Estimates, from a fitted model

Yes — the room-temperature ML-estimated linear thermal expansion coefficient of Pbcm Zn2Co2O5 is 10.9 ppm/°C.